Estimated by a model fitted to DFT

| Crystal | Symmetry | System | Method | Remark | Acceptor ionization energy (0/-) [eV] |
|---|---|---|---|---|---|
| monoclinic hafnium(IV) oxide | P2_1/c, No. 14 | N_i-K_Hf | ML-hybrid DFT (HSE06) | shallow levels aren't counted | 1.87 |